All results below come from a machine-learned surrogate that estimates what the named method would give; none is a calculation or measurement. Some random noise has been added.

We consider a complex of rhenium at a substitutional site and cadmium at a substitutional site in elemental silicon-I, for which the ML-estimated HSE06 hybrid DFT E_bind for neutral pair from neutral constituents (energy released on pairing) is about 0.30 eV.
Going by ML-estimated HSE06 hybrid DFT, the complex binding energy for neutral defects (> 0 is attractive) for Nb incorporated on the Si sublattice next to F incorporated on the Ge sublattice in zinc-blende SiGe (ordered alloy) should be 2.56 eV.
Checked the ML-estimated HSE06 hybrid DFT interstitial trapping energy for the vacancy-centred Sn3V cluster in Si (elemental silicon) after capturing a single F interstitial (remark: all defects neutral) and got about 2.5 eV.
Q: What is the ML-estimated HSE06 hybrid DFT binding energy of the added interstitial for one Co atom in an interstitial position attached to the Mg3V cluster in Si (remark: all defects neutral)? A: 2.54 eV.
The entry for a cluster of four As substituted next to a vacancy in diamond-cubic germanium with an interstitial Cu atom attached records the ML-estimated HSE06 hybrid DFT incremental binding energy (separate cluster and interstitial minus the combined complex, all neutral) as about 3.3 eV.
Question: For a Mo–Pd defect pair (Mo(Ge)–Pd(i)) in diamond-cubic germanium (Fd-3m, no. 227), what is the complex binding energy (neutral pair from neutral constituents, isolated defects minus complex) in ML-estimated HSE06 hybrid DFT? Answer: 1.2 eV.
Estimated binding energy Eb for neutral defects (positive if bound) for the phosphorus-aluminum pair (PSi–AlGe) in zinc-blende SiGe (long-range-ordered alloy) (ML-estimated HSE06 hybrid DFT): 1.7 eV.
For the defect in diamond-cubic germanium (Fd3̄m) made by adding interstitial W to a complex of one vacancy and three Zn on adjoining lattice sites (remark: all defects neutral), ML-estimated HSE06 hybrid DFT gives the binding energy of the added interstitial as about 2.27 eV.
Property: binding energy (positive if they attract) (between neutral defects); system: Au on Si's site next to interstitial Zn in zinc-blende SiGe (F-43m, an ordered alloy); ML-estimated HSE06 hybrid DFT value: 1.7 eV.
Property: neutral-interstitial binding energy; system: diamond cubic Si containing the Fe interstitial attached to a vacancy with three Sb on neighbouring lattice sites; ML-estimated HSE06 hybrid DFT value: 2.04 eV.
Checked the ML-estimated HSE06 hybrid DFT binding energy of the complex for neutral pair from neutral constituents (positive if bound) for a complex of substitutional Br and substitutional S in α-Ge and got about 2.1 eV.
When an interstitial Al atom bound to a vacant site bordered by three Al in substitutional positions in diamond cubic elemental silicon is treated with ML-estimated HSE06 hybrid DFT, the interstitial trapping energy (energy before capture minus energy after, neutral charge states throughout) is 2.8 eV.
With exchange and correlation described by ML-estimated HSE06 hybrid DFT, the full dissociation energy (cost of separating the cluster into a vacancy and individual dopants, all neutral) for the vacancy-centred SbMg3V cluster in diamond-cubic germanium (Fd-3m) is about 5.2 eV.
The value we adopt for the ML-estimated HSE06 hybrid DFT trapping energy (energy released when the neutral cluster binds one more neutral interstitial) of the Hf interstitial held at the dopant-decorated vacancy B3V in diamond cubic Si (Fd-3m) is 5.06 eV.
Note that the ML-estimated HSE06 hybrid DFT Eb (neutral pair from neutral constituents, energy cost of separating the pair) for the Ga-Na pair (Ga_{Si}–Na_{i}) in zinc blende SiGe (No. 216, alloy in an ordered configuration) is 1.5 eV.
With exchange and correlation described by ML-estimated HSE06 hybrid DFT, the interstitial trapping energy (energy before capture minus energy after, neutral charge states throughout) for the complex formed when an interstitial S atom joins a dopant-vacancy complex of composition In4V in α-Ge is 3.94 eV.
The ML-estimated HSE06 hybrid DFT number for the sequential binding energy (energy with which the preformed neutral cluster holds one further neutral interstitial) of an extra N atom between lattice sites attached to a vacancy whose nearest neighbours include two Te in diamond-cubic germanium (Fd-3m) is about 2.1 eV.
